Predictions of a model fitted to DFT for materials that may not exist:

ML-r2SCAN run on Cu3Pt7Al2 (P21/m) finished: plasma frequency ωp = 4.31 eV